Learned estimates of DFT results for possibly hypothetical materials

Na(110) in contact with Sn-terminated 211 MAX-type Zr2SnC(0001)
functional: ML-r2SCAN+rVV10
remark: this method failed a lab check
work of separation W_sep: 1.36 J m⁻²

Ba2YSc2In6Cu(10-17) surface [R-3m, no. 166]
functional: ML-r2SCAN meta-GGA
surface energy σ: 0.76 J m⁻²

In0.1875Al0.8125As/Ge on Si0.625Ge0.375(001)
functional: ML-HSE06 + spin-orbit coupling
remark: this method failed a lab check
valence band offset of In0.1875Al0.8125As with respect to Ge: -1.00 eV

Na9Sr16PrSc7O34(001) surface [I4/mmm, no. 139]
functional: ML-r2SCAN meta-GGA
surface energy σ: 0.68 J m⁻²

amorphous Ti0.5Zr0.5O1.71N0.19 on SiGe
functional: ML-r2SCAN with hybrid band edges
remark: a learned potential made the glass; this method failed a lab check
conduction-edge offset (Ti0.5Zr0.5O1.71N0.19 relative to SiGe): 0.65 eV

amorphous Si73La27 oxide
functional: an ML model of a learned potential
density (d): 3.38 g cm⁻³

amorphous aluminum silicon yttrium oxide (Al0.63Si0.28Y0.09O1.64)
functional: ML-r2SCAN with HSE06's shift
remark: a learned potential made the glass; this method failed a lab check
estimated Tauc bandgap Eg: 6.16 eV

NiZnSi3 [I4mm, no. 107]
functional: ML-GGA-PBEsol
K0: 125 GPa

Be3Al2C3 [R3m, no. 160], Al monovacancy, under the most favorable growth conditions for the defect
functional: ML-r2SCAN with HSE06 band edges
remark: further charges may be stable
formation energy with the Fermi level at midgap: 2.43 eV

Ca2ZrSbO6 [P-1]
functional: ML-HSE06 hybrid DFT
estimated band gap: 2.21 eV

monolayer α-In2Se3 (tetrahedral In down) on Y(0001)
functional: ML-r2SCAN+rVV10 with HSE06 band edges
remark: this method failed a lab check
barrier height ΦBn: 0.39 eV

ScZr2NiAu2Al3 [Amm2, no. 38]
functional: ML-r2SCAN meta-GGA
shear modulus of elasticity: 66 GPa